Machine-learning estimates, not calculations

Q: What does ML-hybrid DFT (HSE06) give for interstitial Mn (Mn_i) diffusion in zircon-type HfSiO4 (q = +2)?
A: The migration barrier is 0.46 eV.

Q: What does ML-predicted hybrid DFT (HSE06) give for Cd on Zn's site next to Ni on Zn's site in ZnTe (F-43m) (remark: shallow levels aren't counted)?
A: The E(1-/0) - E_VBM is 1.14 eV.